| Compound | Space group | Method | Result |
|---|---|---|---|
| (121) Sc5Te4Zn surface | I4/m | ML-r2SCAN+rVV10 | work function 3.5 eV |
| (120) AsPt5Zn2 surface | Pbam | ML-DFT-r2SCAN | work function 5.0 eV |
| Ag2Sn3Te4 | C2/m | ML-r2SCAN+rVV10 | mean electron effective mass 0.20 electron masses |
| YSc2N3 | P21/c | ML-DFT-HSE06 | predicted band gap 1.0 eV |